V2C on CdZnTe2(001) by ML-r²SCAN with HSE06 band edges (remark: this method failed a lab check) -> barrier height ΦBn 0.71 eV
amorphous Al45Ni44La11 oxide by ML-DFT-r2SCAN (remark: a learned potential made the glass) -> εs 12.2
AgGaP2Se6 homobilayer by ML-r²SCAN+rVV10 (remark: this method failed a lab check) -> separation energy per unit area 0.266 J m⁻²
Pb–Si–O glass (22.4 at.% Pb, 18.4 at.% Si and 59.2 at.% O) by ML-r²SCAN+rVV10 (remark: a learned potential made the glass) -> gravimetric density 6.07 g cm⁻³
ZnxCd1−xSe (x = 0.4375)/InAs on InP(001) by ML-HSE06 with spin–orbit coupling (remark: this method failed a lab check) -> ΔEv (first layer relative to the second layer) -0.95 eV
MnBePbF6 (manganese beryllium lead fluoride) (P42/m, No. 84) by ML-DFT-HSE06 -> predicted energy gap 5.36 eV
Si–B–O–N glass (33.2 at.% Si, 5.4 at.% B, 35 at.% O and 26.4 at.% N) by ML-r²SCAN with HSE06's shift (remark: a learned potential made the glass; this method failed a lab check) -> predicted Tauc gap 5.19 eV
AuPdInZrLiCs (F-43m, No. 216) by ML-r²SCAN+rVV10 -> formation energy -0.35 eV atom⁻¹
intermetallic CaMg2Au4Ga (R-3m, No. 166) by ML-DFT-PBEsol -> electrical resistivity at 300 K 18.3 μΩ cm
K2Ra2BaO4 (potassium radium barium oxide) (Cm, No. 8), (021)-oriented surface by ML-DFT-r2SCAN -> surface energy 0.36 J m⁻²
intermetallic SrRh3 (Cmcm, No. 63) by ML-DFT-r2SCAN -> incompressibility 119 GPa
TiSi2 on InGaAs2(001) by ML-DFT-r2SCAN -> specific interface energy γi 0.92 J m⁻²
Ba2HfSe2S2 (I4/mmm), (100) surface, from the bulk band edges by ML-r²SCAN+rVV10 -> valence band maximum below the vacuum level 4.96 eV
SnP3 on AlN(0001) by ML-DFT-r2SCAN -> specific interface energy γi 1.81 J m⁻²
Rb3Y2ScO6 (rubidium yttrium scandium oxide) (C2/m, No. 12) by ML-DFT-r2SCAN -> rigidity modulus 55 GPa
MnSi on AlN(0001) by ML-r²SCAN with HSE06 band edges (remark: this method failed a lab check) -> barrier height ΦBn 2.29 eV
BiCoMn2O6 (bismuth cobalt manganese oxide) (C2221, No. 20) by ML-r²SCAN+U -> rigidity modulus 68 GPa
YBi7Au4O18 (yttrium bismuth gold oxide) (P1, No. 1), bismuth-site vacancy, at the allowed chemical potentials that minimize its formation energy by ML-r²SCAN with HSE06 band edges (remark: further charges may be stable) -> defect formation energy with EF halfway between the VBM and CBM 2.16 eV
GaSbSeS glass (atomic ratio Ga:Sb:Se:S = 19:5:28:48) by ML-DFT-HSE06 (remark: a learned potential made the glass) -> predicted electronic gap not counting tail states 1.87 eV
SrRu2P2 (strontium ruthenium phosphide) (I4/mmm, No. 139), (103)-oriented surface by an ML model of the study of adsorption in HSE06+D4 (starting from r²SCAN+rVV10's structures) -> energy change on carbon adsorption using the HSE06 hybrid functional with Grimme's D4 dispersion 2.56 eV
TiTaMnCo (P4mm), (001) surface by ML-DFT-r2SCAN -> surface energy 2.74 J m⁻²
(100)-oriented intermetallic Zr3RuCu surface (Cmcm, No. 63) by ML-RPBE -> O adsorption energy (RPBE) -2.88 eV
Y2Sc28In6Ge3Pd (P1) by ML-DFT-r2SCAN -> predicted energy gap 0.00 eV
PPd3GeSb3 (Pm, No. 6) by ML-DFT-r2SCAN -> incompressibility 103 GPa
BeB4S7 (Cc, No. 9), sulfur diffusing interstitially, path: the easiest by ML-r²SCAN on a learned potential's paths -> diffusion barrier 0.38 eV
amorphous Sb39Ge28In15S18 by ML-r²SCAN+rVV10 (remark: a learned potential made the glass) -> gravimetric density 5.51 g cm⁻³
(112)-oriented intermetallic Ba3ZnGa2 surface (Cmmm, No. 65) by ML-RPBE -> RPBE Ead(CO) -0.62 eV
Rb3Rh2IrSe6 (rubidium rhodium iridium selenide) (C2/m, No. 12), neutral rubidium-site vacancy, μ_Rb at the Rb-rich limit by ML-r²SCAN+rVV10 -> E_form 2.16 eV
Hf/GaN(10-10) interface by ML-DFT-r2SCAN -> specific interface energy γi -2.57 J m⁻²
MoBi2Ta2Pr6BaO21 (C2, No. 5) by ML-DFT-r2SCAN -> ε∞ (r2SCAN) 4.88
WSe2(0001) (P63/mmc) deposited on MgF2(100) (P42/mnm) by ML-r²SCAN+rVV10 with HSE06 band edges -> ΔEv (film relative to the substrate) 6.27 eV
FeMgSrNaSi4O12 (C2, No. 5) by ML-r²SCAN+U, with HSE06's ε∞ -> εs 8.5